Calculated results with some random noise added

monoclinic HfO2, complex of C on the O site and a N atom occupying an O site / approximate HSE06 (remark: a level of C_O–N_O may be missing) / binding energy (positive if they attract) (C_O(+4) + N_O(-1) → C_O–N_O(+3)) 3.06 eV
4H-SiC, As on Si's site next to N on C's site / approximate HSE06 / binding energy of the pair in charge state +1 0.3 eV
diamond cubic Si, Ge_Si-Fe_i pair / approximate HSE06 / ε(+1/0) referenced to the valence band edge 1.21 eV
Hf0.5Zr0.5O2 in hafnia's polar orthorhombic form, with Hf and Zr in alternate (001) planes, N substituting for O and substitutional Ga on the Hf site on neighbouring sites / approximate HSE06 / (+1/-2) level measured from the valence band maximum 2.68 eV
2H-MoS2 (P63/mmc), N on S's site next to Nb on Mo's site / approximate HSE06 / fixed-charge binding energy for N_S(-1) + Nb_Mo(-1) → N_S–Nb_Mo(-2) -0.07 eV
monoclinic ZrO2, La on Zr's site next to Nb on Zr's site / approximate HSE06 / ε(-1/-2) − E_V 4.76 eV
bixbyite Y2O3, Ca at a site normally held by Y next to the Hf_Y substitutional defect / approximate HSE06 (remark: at or just beyond a band edge in HSE06) / ε(-1/-2) − E_V 6.11 eV
alpha-GaN, complex of C on the N site and Cd on the Ga site / approximate HSE06 / neutral-state association energy 1.26 eV
hexagonal La2O3, Si in interstitial configuration in charge state +4 / approximate r2SCAN (remark: The lowest form's or the saddle's largest moves, in the smaller cell and then in HSE06, add up to over 0.8 Å, so HSE06's value is less sure) / kinetic barrier to long-range diffusion (within the (0 0 1) plane) 2.35 eV
AlN (P63mc), La hopping via vacancies, wurtzite, on Al's site, paired with a vacancy of Al, charge -3 / approximate r2SCAN / migration enthalpy (within the (0 0 1) plane) 3.17 eV
diamond-cubic Ge, complex of a N_Ge substitution and an oxygen atom at an interstitial site / approximate HSE06 / (0/-1) level measured from the valence band maximum 0.61 eV
alpha-quartz GeO2 (P3121), F on O's site next to Y on Ge's site / approximate HSE06 (remark: Y_Ge can rearrange into a lower defect) / Fermi-level-dependent binding energy at the conduction band's bottom -0.09 eV
litharge-type SnO, 0 state of Ar interstitial / approximate r2SCAN (remark: The lowest form's or the saddle's largest moves, in the smaller cell and then in HSE06, add up to over 0.8 Å, so HSE06's value is less sure) / migration enthalpy (within the (0 0 1) plane) 0.31 eV
θ-Al2O3 (C2/m), aluminum vacancy beside nitrogen at an oxygen site / approximate HSE06 (remark: N_O–v_Al can rearrange into a lower defect) / ε(0/-2) above the valence band maximum 2.84 eV
CaF2 (Fm-3m), Si_i^0, fluorite-type / approximate r2SCAN / migration barrier (in all three dimensions) 0.34 eV
hafnon, HfSiO4, La_Hf substitution next to a Si_Hf substitution / approximate HSE06 / -2/-3 thermodynamic level (from VBM) 5.36 eV